ML estimates for known or invented materials:

With ML-r²SCAN, we obtain for Ca2 Sc1 Si1 [P2<sub>1</sub>/m, #11] an interband ε2 (0.5 eV) of 24.6. With ML-r²SCAN, we obtain for Au1 B5 Pd4 [P4/mmm, #123] an interband ε2 (0.5 eV) of 58. Calculations on Ni3 Te8 Ti1 [Cmmm, #65] with ML-r2SCAN+rVV10 yield an interband ε2 (0.5 eV) of 52. Calculations on As2 Ba4 Be2 Bi3 Ga1 [Cmc2<sub>1</sub>, #36] with ML-r2SCAN+rVV10 yield an interband ε2 (0.5 eV) of 1.90. With ML-r²SCAN, we obtain for Al1 Hf4 Ni2 Si1 [P-6m2, #187] an interband ε2 (0.5 eV) of 64. With ML-r²SCAN, we obtain for Al6 Rh1 Zn2 [P-62m, #189] an interband ε2 (0.5 eV) of 62. With ML-r²SCAN, we obtain for YMgRh4Ga2 [P4/mmm] an interband ε2 (0.5 eV) of 25.3. With ML-r²SCAN, we obtain for B5 Co1 Tm1 [P4/mmm, #123] an interband ε2 (0.5 eV) of 33.9. Calculations on La1 Sc3 [Pm-3m, #221] with ML-r2SCAN+rVV10 yield an interband ε2 (0.5 eV) of 61. Calculations on C1 In1 [Pcc2, #27] with ML-r²SCAN yield an interband ε2 (0.5 eV) of 9.8. Calculations on Al1 Au2 Sn1 Sr1 [P4/nmm, #129] with ML-r²SCAN yield an interband ε2 (0.5 eV) of 58. With ML-r²SCAN, we obtain for La3 Ni1 V11 [P4/mmm, #123] an interband ε2 (0.5 eV) of 87. Calculations on Au3 Ni1 Sr2 [Pmm2, #25] with ML-r²SCAN yield an interband ε2 (0.5 eV) of 24.8. Calculations on Pt1 Si1 Y1 [Cmcm, #63] with ML-r²SCAN yield an interband ε2 (0.5 eV) of 25.1. Calculations on La2MgNa4Sn3 [P-4m2] with ML-r²SCAN yield an interband ε2 (0.5 eV) of 14.0. With ML-r²SCAN, we obtain for Ag6 La2 Mn3 [P-62m, #189] an interband ε2 (0.5 eV) of 84. Calculations on Ag1 Pd1 Sn2 Sr1 [P4/nmm, #129] with ML-r²SCAN yield an interband ε2 (0.5 eV) of 51. With ML-r²SCAN, we obtain for Ga9 In5 Sb6 Y20 [R3m, #160] an interband ε2 (0.5 eV) of 39.0. Calculations on P1 Ru4 V5 [P4/mmm, #123] with ML-r²SCAN yield an interband ε2 (0.5 eV) of 85. Calculations on P10 S5 Te2 Y15 [Pc, #7] with ML-r2SCAN+rVV10 yield an interband ε2 (0.5 eV) of 2.45. Calculations on B4 Nb2 Rh1 Ru1 V2 [P-62m, #189] with ML-r²SCAN yield an interband ε2 (0.5 eV) of 81. Calculations on Fe2 Ge2 Pd1 Sr1 [Fm-3, #202] with ML-r²SCAN yield an interband ε2 (0.5 eV) of 40.1. With ML-r²SCAN, we obtain for Ba8Mn12Zn4Cu5Pd15 [P-6m2] an interband ε2 (0.5 eV) of 57. Calculations on Ga3 Ge1 La2 O4 [P-4m2, #115] with ML-r²SCAN yield an interband ε2 (0.5 eV) of 15.6.